Estimated by a model fitted to DFT

Q: What does estimated r²SCAN+rVV10 give for the fcc Rh (111)/rhombohedral AgScO$_{2}$ (01$\bar{1}$2) interface (remark: this method failed a lab check: work of separation)?
A: The ideal work of separation is 1.63 J/m^2.

Task: estimate the estimated r²SCAN+rVV10 result for the cubic BaMoO$_{3}$ (110)/trigonal Sm$_{2}$O$_{2}$Se (01$\bar{1}$1) interface (remark: this method failed a lab check: work of separation).
Answer: ideal work of separation 1.32 J/m^2